Estimates, from a fitted model

ML-estimated elastic constant C44 [GPa]:
Y$_{2}$Te$_{2}$Se$_{7}$: 13
potassium barium fluoride KBaF₃: 15
ordered Cs$_{1.5}$Li$_{0.5}$CrO$_{4}$: 11
LaBr$_{2.95}$Cl$_{0.05}$ (P6$_{3}$/m, No. 176): 12
CsPbI$_{2}$Cl: 6.2
Lu$_{4}$Si$_{3}$: 52
Fe$_{0.72}$Ni$_{0.28}$: 100
Al$_{0.08}$Mg$_{0.72}$Co$_{6.32}$Mo$_{0.88}$: 110
Nb$_{3}$Se: 90
Mg3Dy2Ge3O12 (Ia-3d): 70
vanadium digermanide (VGe$_{2}$): 100
Eu$_{2}$BaWO$_{6}$: 50
Eu$_{2}$FeRh$_{4}$: 42
B2H: 31
Fe$_{0.89}$Mn$_{0.11}$: 120
CHoNi₂O₂: 52
SrIn2SnMo2O12: 34
Ti$_{3}$Sb$_{6.6}$S$_{0.4}$: 43
In$_{0.48}$Al$_{0.32}$Co$_{6.32}$W$_{0.88}$: 130
Sr$_{3}$Zn$_{2}$H$_{6}$O$_{8}$: 23
holmium thiophosphate (HoPS$_{4}$): 23
Mn$_{2.43}$Fe$_{0.47}$Ca$_{0.12}$Al$_{1.92}$In$_{0.06}$Si$_{3}$O$_{12}$: 100
dinickel germanide (Ni$_{2}$Ge): 40
GdZn$_{3}$: 44
HoO3: 49
Gd6SO12: 63
Sb$_{0.9}$P$_{0.1}$: 32
B$_{2}$CLuPt$_{2}$: 63
Hf3As4O12: 24
Nb$_{3}$P$_{7}$: 110
K$_{2}$SBr$_{6}$: 9
Ge$_{3}$Sb$_{7}$: 31